- Sc₂GaO₄ in R3m, rhombohedral: ML-HSE06 hybrid DFT predicted Eg^SOC 3.06 eV
- LaIn2Ga4 in Cmmm: ML-r2SCAN meta-GGA 400–700 nm absorption cross section per volume of a sphere in water in the small-particle limit 9.2 μm²/μm³
- LaPdGa₂Ge in Imm2, orthorhombic: ML-r2SCAN meta-GGA speed of sound (transverse waves) 2.31 km/s
- Mo2Se3O12 in P2/m: ML-r2SCAN+rVV10 and r2SCAN electron polaron binding energy 261 meV
- CoCuNi₂Pd₂Pt₂ in Pm, monoclinic: ML-r2SCAN meta-GGA elastic constant C11 319 GPa
- Ba₄AgBeGeSb in P4/mmm, tetragonal: ML-r2SCAN meta-GGA N(EF) 0.195 per eV per atom
- AlYSi in I4/mmm, tetragonal: ML-r2SCAN meta-GGA interband imaginary permittivity ε″ at 1.5 eV 20.7
- Ta₂Te₂S in P2₁/m, monoclinic: ML-r2SCAN meta-GGA Poisson's coefficient ν 0.245
- Ag₅Cd₃ in Cmmm, orthorhombic: ML-r2SCAN meta-GGA cv at 298 K 0.225 J/g·K
- CdCo2O4 in R-3m: ML-r2SCAN+U F_vib(1000 K) -174 meV/atom
- ScTa₂Mn₃ in P4/mmm, tetragonal: ML-r2SCAN meta-GGA ε1 at 633 nm 5.4
- LaPtSi in P6₃mc, hexagonal: ML-r2SCAN meta-GGA compressional wave velocity 4.11 km/s
- CuPO₃ in C2/m, monoclinic: ML-r2SCAN meta-GGA crystal binding energy relative to isolated atoms 4.85 eV atom⁻¹
- Ba₂Rh₃AuIn₄ in P4̄m2, tetragonal: ML-r2SCAN meta-GGA interband imaginary permittivity ε″ at 1.5 eV 18.7
- Sr₆N₂Te₃ in I4/mmm, tetragonal: ML-r2SCAN and r2SCAN+rVV10 normal-incidence reflectivity from ε∞ 0.170
- (MoH4)2VO(P2O7) in P4bm: ML-r2SCAN+U+rVV10 magnon energy bandwidth 8.3 meV